Task: estimate the ML-DFT-r2SCAN result for SnIn3Pt4Ba2 in P-4m2.
Answer: solar absorptance of an opaque sample 35.8 %

Task: estimate the ML-DFT-r2SCAN result for Pb10Ge7O3 in C2/m.
Answer: imaginary part of the interband dielectric function at 1.5 eV 21.2

Task: estimate the ML-DFT-r2SCAN result for Pd9V2Mg in P4/mmm.
Answer: bulk modulus 166 GPa

Q: What does ML-DFT-r2SCAN give for Cu3Sr2Si2 in Pmc2_1?
A: The imaginary part of the interband dielectric function at 0.5 eV is 30.6.

Task: estimate the ML-DFT-r2SCAN result for Mg2YLa2 in I4/mmm.
Answer: imaginary part of the interband dielectric function at 5 eV 3.54

Task: estimate the ML-DFT-r2SCAN result for MgN2 in Pa-3 (T = 300 K).
Answer: phonon frequency at which cumulative κ_lat reaches 50% of the total 159 cm-1

Q: What does ML-DFT-r2SCAN give for Cu3ReSe2S2 in Cmm2?
A: The highest longitudinal piezoelectric coefficient g is 48 mV m/N.

Task: estimate the ML-DFT-r2SCAN result for Bi3AuRh4La2 in P-4m2.
Answer: ratio of bulk to shear moduli (K/G) 4.93